Approximate values from a learned model for possibly hypothetical materials.

Calculations on RbNaLa2Se4 in Pmm2 with ML-HSE yield an electronic permittivity of 4.97.
Calculations on Sr2GeSn2O8 in No. 2 with ML-r2SCAN+U and HSE06 yield an electronic permittivity of 3.18.
With ML-HSE, we obtain for CdZn3O4 in Amm2 an electronic permittivity of 4.17.
Calculations on Y2Zn3Cu8O13 in Pmmn with ML-HSE06, on the structure from r2SCAN+U+rVV10 yield an electronic permittivity of 5.13.
With ML-r²SCAN, we obtain for LuCuW2Se8 in P2/c an electronic permittivity by r2SCAN of 9.2.
With ML-r2SCAN+rVV10 and HSE06, we obtain for Hf(BH4)2F2 in No. 82 an electronic permittivity of 2.72.
Calculations on chursinite (Hg3AsO4) with ML-PBEsol+U yield an electronic permittivity of 5.68.
Calculations on MoTiGeO6 in No. 15 with ML-HSE yield an electronic permittivity of 5.90.
Calculations on AgAlP2O7 in No. 14 with ML-HSE06, on the structure from r2SCAN0 yield an electronic permittivity in HSE06 of 2.79.
With ML-r²SCAN, we obtain for PbHg5Cd12Se6S12 in Cm an electronic permittivity by r2SCAN of 6.96.
With ML-r²SCAN, we obtain for BaZnH4 in No. 62 an electronic permittivity of 4.06.
With ML-HSE, we obtain for Ga4CuPt6O17 in I-4 an electronic permittivity of 7.12.
With ML-r²SCAN, we obtain for CaGd2TiO6 in No. 14 an electronic permittivity of 4.64.
Calculations on fergusonite NdNbO4 with ML-r²SCAN yield an electronic permittivity by r2SCAN of 4.46.
Calculations on K2SnAs2 in No. 72 with ML-r2SCAN and r2SCAN+rVV10 yield an electronic permittivity of 6.18.
With ML-r2SCAN and r2SCAN+rVV10, we obtain for Cs5Y2S4F9 in No. 71 an electronic permittivity of 2.69.